Rough figures, taken from calculations and perturbed at random

crystal & symmetry & system & theory & remark & result \\
\hline
bulk 2H-MoS2 & - & F_S-V_S complex & approximate HSE06 & - & binding energy with pair and constituents neutral 0.08 eV \\
wurtzite GaN & - & Ca_Ga-Ca_Ga pair & approximate HSE06 & the host may rearrange around Ca_Ga–Ca_Ga(+1) & binding energy (positive if they attract) (Fermi level at the valence band's top) 0.32 eV \\
4H-SiC & P63mc & Be on Si's site next to interstitial F & approximate HSE06 & Be_Si–F_i can rearrange into a lower defect & fixed-charge binding energy (q = -3) -1.33 eV \\
wurtzite ZnO & - & nearest-neighbor pair of Mg in place of one Zn atom and Al replacing a Zn atom & approximate HSE06 & - & binding energy, neutral complex from neutral partners 0.04 eV \\
diamond & - & Al at a site normally held by C and S substituting for C side by side & approximate HSE06 & - & binding energy (positive if they attract) (Al_C(-1) + S_C(+1) → Al_C–S_C(0)) 1.46 eV \\
monoclinic HfO2 & P21/c & extra, interstitial H atom beside Sn replacing a Hf atom & approximate HSE06 & - & binding energy of the complex formed via Sn_Hf(0) + H_i(-1) → Sn_Hf–H_i(-1) -0.33 eV \\
zinc-blende GaAs & - & Cu on the Ga sublattice with Ga occupying one As site as its nearest neighbour & approximate HSE06 & Cu_Ga–Ga_As can rearrange into a lower defect & fixed-charge binding energy for Cu_Ga(-1) + Ga_As(-1) → Cu_Ga–Ga_As(-2) 0.88 eV \\
zinc-blende InP & - & Se on P's site next to interstitial H & approximate HSE06 & - & binding energy when E_F lies at mid-gap -0.44 eV \\
Hf0.5Zr0.5O2 in hafnia's polar orthorhombic form, with Hf and Zr in alternate (001) planes & - & La atom occupying a Hf site next to W in place of one Hf atom & approximate HSE06 & some electrons of La_Hf–W_Hf(-5) may be the host's own; La_Hf–W_Hf(-5) may not be converged; some electrons of W_Hf(-4) may be the host's own & reaction energy gain for La_Hf(-1) + W_Hf(-4) → La_Hf–W_Hf(-5) 0.05 eV \\
θ-Al2O3 & C2/m & Hf on the Al sublattice as a nearest neighbour of one Hf atom in place of a host Al atom & approximate HSE06 & - & energy gain upon Hf_Al(+1) + Hf_Al(+1) → Hf_Al–Hf_Al(+2) -0.73 eV \\
α-quartz SiO2 & - & substitutional C on the Si site next to S substituting for O & approximate HSE06 & C_Si–S_O can rearrange into a lower defect & binding energy (positive if they attract) (C_Si(0) + S_O(0) → C_Si–S_O(0)) 0.96 eV \\
zircon-type HfSiO4 & - & P atom occupying a Si site paired with substitutional Y on the Hf sublattice & approximate HSE06 & - & E_B (neutral) 6.61 eV \\
SiGe, ordered as zinc blende (the real alloy is random) & - & B on the Ge site paired with P in place of one Ge atom & approximate HSE06 & - & binding energy for E_F pinned at mid-gap 0.58 eV \\
tetragonal SrTiO3 & - & 1NN complex of La occupying one Sr site with the O vacancy & approximate HSE06 & sensitive to the host's soft mode; the perfect host can distort, which the reference lacks & binding energy evaluated at the conduction band's bottom 0.25 eV \\
beta-Ga2O3 & C2/m & Be_Ga-Sn_Ga pair & approximate HSE06 & - & equilibrium binding energy at the host's own trapped hole's level -0.08 eV \\
InGaZnO4 & P2/m & Sn on Ga's site next to W on In's site, an ordered alloy & approximate HSE06 & Sn_Ga–W_In(+4) can rearrange into a lower defect; Sn_Ga–W_In(+4) may not be converged; W_In(+3) may not be converged & Fermi-level-dependent binding energy at the valence band's top -1.02 eV \\
zircon, ZrSiO4 & - & F on O's site next to interstitial H & approximate HSE06 & - & complex binding energy for total charge 0 1.13 eV \\
zinc-blende GaP & - & Cd on Ga's site next to Te on P's site & approximate HSE06 & - & neutral binding energy 3.01 eV \\
monoclinic ZrO2 & - & nearest-neighbour pair of Ge substituting for Zr and Hf at a site normally held by Zr & approximate HSE06 & - & binding energy of the neutral pair 0.43 eV \\
bixbyite In2O3 & - & nearest-neighbor pair of a vacant indium site and zinc at an indium site & approximate HSE06 & Zn_In–v_In(-4) may not be converged & binding energy at E_F = the conduction band's bottom -0.5 eV \\
β-Si3N4 & - & single Si vacancy directly beside the Hf_Si substitutional defect & approximate HSE06 & Hf_Si–v_Si(0) can rearrange into a lower defect; the host may rearrange around Hf_Si–v_Si(0); Hf_Si–v_Si can rearrange into a lower defect; v_Si can rearrange into a lower defect & binding energy (attraction positive) for Hf_Si(0) + v_Si(0) → Hf_Si–v_Si(0) 1.54 eV \\
Ge-I & - & one N atom in place of a host Ge atom and the N-on-Ge substitution on neighbouring sites & approximate HSE06 & - & association energy for N_Ge(0) + N_Ge(0) → N_Ge–N_Ge(0) 2.09 eV \\
diamond cubic Si & Fd-3m & B on Si's site next to interstitial O & approximate HSE06 & - & pair binding energy for a Fermi level at the conduction band's bottom -0.18 eV \\
wurtzite BeO & - & F on the O site paired with Li at a Be site & approximate HSE06 & - & energy lowering upon pairing, F_O(-1) + Li_Be(-1) → F_O–Li_Be(-2) -0.09 eV \\
bixbyite Sc2O3 & - & zirconium at a scandium site paired with interstitial hydrogen & approximate HSE06 & - & reaction energy gain for Zr_Sc(+1) + H_i(+1) → Zr_Sc–H_i(+2) -0.23 eV \\
wurtzite AlN & - & Ge_Al-Si_Al complex & approximate HSE06 & - & binding energy for Ge_Al(-1) + Si_Al(+1) → Ge_Al–Si_Al(0) 0.86 eV \\
rhombohedral perovskite LaAlO3 & - & substitutional Mg on the Al site adjacent to F at a site normally held by O & approximate HSE06 & - & binding energy with pair and constituents neutral 5.36 eV \\
2H-WSe2 & - & Mo on W's site next to P on Se's site & approximate HSE06 & - & reaction energy gain for Mo_W(0) + P_Se(0) → Mo_W–P_Se(0) 0.05 eV \\
cubic BAs & F-43m & As_B-Si_B pair & approximate HSE06 & - & binding energy (positive if they attract) (between neutral defects) 0.65 eV \\
h-BN & P63/mmc & substitutional O on the N sublattice beside N on the B site & approximate HSE06 & some electrons of N_B–O_N(-2) may be the host's own; the host may rearrange around N_B(-1) & binding energy (attraction positive) for N_B(-1) + O_N(-1) → N_B–O_N(-2) 4.55 eV \\
cuprite Cu2O & - & substitutional chlorine on the oxygen sublattice next to a H_i interstitial & approximate HSE06 & - & binding energy when E_F lies at the valence band's top 0.34 eV \\
bixbyite Y2O3 & - & nearest-neighbour configuration of the O_i defect and Si on the Y sublattice & approximate HSE06 & the host may rearrange around Si_Y–O_i(+3) & pair binding energy for a Fermi level at the host's own trapped hole's level -0.12 eV \\